Machine-learning estimates, not calculations

| crystal | functional | remark | ideal work of separation [J m-2] |
|---|---|---|---|
| film of Ta(110) [Im-3m] on HfB2(11-20) [P6/mmm] | ML-r²SCAN+rVV10 | - | 5 |
| film of Nb3Se4(11-20) [P63/m] on NbAu2(10-10) [P6/mmm] | ML-r²SCAN+rVV10 | - | 2.4 |
| film of Ca3AsN(100) [Pnma] on BaHBr(001) [P4/nmm] | ML-r²SCAN+rVV10 | - | 0.3 |
| AgMg(110) on PtCoO2(01−12) (delafossite structure) | ML-r²SCAN+rVV10 | this method has passed no lab check, and failed one on pairs that react | 2.2 |
| Zn(0001)/B-terminated HfB2(0001) interface | ML-r²SCAN+rVV10 | this method has passed no lab check, and failed one on pairs that react | 2.3 |
| film of Mg(10-11) [P63/mmc] on AgAlTe2(110) [I-42d] | ML-r²SCAN+rVV10 | this method failed a lab check: work of separation | 0.9 |
| film of Ta5Si3(110) [I4/mcm] on Mo3Ge(110) [Pm-3n] | ML-r²SCAN+rVV10 | - | 5.3 |
| Ta(110)/NiGe(111) interface | ML-r²SCAN+rVV10 | this method has passed no lab check, and failed one on pairs that react | 4 |